Surrogate-model predictions

The Y–Cl complex (Y_{Ca}–Clᵢ) in calcium fluoride (CaF₂) (space group No. 225) was studied in ML-estimated HSE06 (remark: shallow levels aren't counted), where its (0/2−) charge transition level above the VBM equals 9.15 eV. Within ML-estimated HSE06, the P–Sr complex (P_{Hf}–Sr_{Hf}) in monoclinic hafnium oxide (space group No. 14) (remark: shallow levels aren't counted) is found to have a (−/3−) charge transition level above the VBM of 4.56 eV. Within ML-predicted HSE06, the Al–N complex (Al_{Ge}–Nᵢ) in germanium (Ge) (remark: shallow levels aren't counted) is found to have a (0/−) charge transition level above the VBM of 0.72 eV. Within ML-predicted HSE06, interstitial K next to interstitial K in α-quartz SiO2 (space group P3221) (remark: shallow levels aren't counted) is found to have a (2+/0) charge transition level above the VBM of 5.05 eV. Within surrogate HSE06, the Re–Sr complex (Re_{Si}–Sr_{Si}) in beta-silicon nitride (remark: shallow levels aren't counted) is found to have a (2−/3−) charge transition level above the VBM of 5.19 eV. Within ML-estimated HSE06, the Cd–O complex (Cd_{Al}–O_{N}) in aluminum nitride (AlN) (remark: shallow levels aren't counted) is found to have a (+/0) charge transition level above the VBM of 0.28 eV. The C–Pd complex (C_{Si}–Pd_{Si}) in silicon (Si) was studied in ML-estimated HSE06 (remark: shallow levels aren't counted), where its (0/−) charge transition level above the VBM equals 0.95 eV. The Mg–Mg complex (Mg_{La}–Mg_{La}) in hexagonal lanthanum oxide was studied in ML-estimated HSE06 (remark: shallow levels aren't counted), where its (0/2−) charge transition level above the VBM equals 1.11 eV. Within ML-estimated HSE06, Ca on Ga's site next to Zn on Ga's site in CuAu-I ordered InGaAs2 (space group P-4m2) (an ordered alloy) (remark: shallow levels aren't counted) is found to have a (−/2−) charge transition level above the VBM of 0.24 eV. Within ML-predicted HSE06, the Mg–Zn complex (Mg_{Zr}–Zn_{Zr}) in m-zirconia (remark: shallow levels aren't counted) is found to have a (2−/4−) charge transition level above the VBM of 2.07 eV. As on O's site next to Ti on Hf's site in HfZrO4 (space group Pc) (an ordered alloy) was studied in ML-predicted HSE06 (remark: shallow levels aren't counted), where its (5+/3+) charge transition level above the VBM equals 1.78 eV. Within surrogate HSE06, the Ag–N complex (Ag_{C}–N_{Si}) in 4H-silicon carbide (space group No. 186) (remark: shallow levels aren't counted) is found to have a (2+/+) charge transition level above the VBM of 0.29 eV. Within ML-HSE06, the Ge–Ti complex (Ge_{Ga}–Ti_{Ga}) in gallium nitride (GaN) (remark: shallow levels aren't counted) is found to have a (2+/+) charge transition level above the VBM of 2.37 eV. The Ti–vacancy complex (Ti_{Sn}–V_{Sn}) in rutile tin dioxide was studied in ML-estimated HSE06 (remark: shallow levels aren't counted), where its (3−/4−) charge transition level above the VBM equals 2.62 eV. Within ML-HSE06, the Ba–Ni complex (Ba_{Si}–Ni_{Zr}) in zircon (ZrSiO₄) (remark: shallow levels aren't counted) is found to have a (+/0) charge transition level above the VBM of 1.07 eV. The C–Cl complex (C_{As}–Cl_{As}) in gallium arsenide (GaAs) was studied in ML-predicted HSE06 (remark: shallow levels aren't counted), where its (+/0) charge transition level above the VBM equals 1.18 eV. The Nb–H complex (Nb_{Mg}–Hᵢ) in magnesium oxide (MgO) was studied in estimated HSE06 (remark: shallow levels aren't counted), where its (+/0) charge transition level above the VBM equals 4.5 eV. The B–N complex (B_{In}–Nᵢ) in indium phosphide (InP) was studied in ML-HSE06 (remark: shallow levels aren't counted), where its (+/0) charge transition level above the VBM equals 0.57 eV. Within ML-predicted HSE06, the N–Na complex (N_{O}–Naᵢ) in zinc oxide (ZnO) (remark: shallow levels aren't counted) is found to have a (+/0) charge transition level above the VBM of 0.83 eV. The Si–Ta complex (Si_{O}–Ta_{Al}) in sapphire (alumina) was studied in ML-predicted HSE06 (remark: shallow levels aren't counted), where its (+/0) charge transition level above the VBM equals 3.98 eV. Within ML-HSE06, the C–Li complex (Cᵢ–Liᵢ) in molybdenite (molybdenum disulfide) (space group No. 194) (remark: shallow levels aren't counted) is found to have a (0/−) charge transition level above the VBM of 1.35 eV. The Sn–Ni complex (Sn_{Ti}–Niᵢ) in rutile (titanium dioxide) was studied in ML-HSE06 (remark: shallow levels aren't counted), where its (2+/+) charge transition level above the VBM equals 1.78 eV. Within ML-HSE06, the B–N complex (B_{Ga}–Nᵢ) in gallium phosphide (GaP) (remark: shallow levels aren't counted) is found to have a (+/0) charge transition level above the VBM of 0.48 eV. Within surrogate HSE06, the Cd–vacancy complex (Cd_{B}–V_{N}) in h-boron nitride (space group No. 194) (remark: shallow levels aren't counted) is found to have a (0/−) charge transition level above the VBM of 4.29 eV.